{"compound": "Ca3Ge2As4", "space_group": "P21/c", "method": "ML-r2SCAN+rVV10 shifted to the HSE06 gap", "birefringence at 589 nm": 0.50}
{"compound": "Ra4Mn3O7(FeO3)", "space_group": "Amm2", "method": "ML-r2SCAN+U shifted to the HSE06 gap", "birefringence at 589 nm": 0.179}
{"compound": "C30H24F2CuSi4O2", "space_group": "P-1", "method": "ML-r2SCAN+rVV10 shifted to the HSE06 gap", "birefringence at 589 nm": 0.32}
{"compound": "SrV2F7", "space_group": "P21/c", "method": "ML-r2SCAN+U shifted to the HSE06 gap", "birefringence at 589 nm": 0.55}
{"compound": "BiYO2Se", "space_group": "P3m1", "method": "ML-r2SCAN shifted to the HSE06 gap", "birefringence at 589 nm": 0.074}
{"compound": "Cs2Mn(HgO4)F3", "space_group": "Pbcn", "method": "ML-r2SCAN+U shifted to the HSE06 gap", "birefringence at 589 nm": 0.221}
{"compound": "PoBr3F", "space_group": "Pmn21", "method": "ML-r2SCAN+rVV10 shifted to the HSE06 gap", "birefringence at 589 nm": 0.28}
{"compound": "Li5Bi(P2O7)2", "space_group": "P-1", "method": "ML-r2SCAN shifted to the HSE06 gap", "birefringence at 589 nm": 0.031}
{"compound": "CaYbI4", "space_group": "Cmmm", "method": "ML-r2SCAN shifted to the HSE06 gap with spin–orbit coupling", "birefringence at 589 nm": 0.057}
{"compound": "RbSn2P5O15", "space_group": "Pc", "method": "ML-r2SCAN shifted to the HSE06 gap", "birefringence at 589 nm": 0.030}
{"compound": "In3Ga9O17", "space_group": "P63/mmc", "method": "an ML model of an independent-particle absorption spectrum (r2SCAN+rVV10, shifted to HSE06's gap)", "birefringence at 589 nm": 0.033}
{"compound": "BiBSe3", "space_group": "Ama2", "method": "ML-r2SCAN+rVV10 shifted to the HSE06 gap", "birefringence at 589 nm": 0.66}